Estimated by a model fitted to DFT

Task: estimate the ML-predicted r2SCAN+rVV10 result for CoAl(110) on IrO2(100) (rutile structure) (remark: this method has passed no lab check, and failed one on pairs that react).
Answer: work of separation 3.65 J/m²

Task: estimate the ML-predicted r2SCAN+rVV10 result for RuB2(110) (Pmmn) deposited on K3P(10-10) (P63/mmc) (remark: this method failed a lab check: work of separation).
Answer: work of separation 0.9 J/m²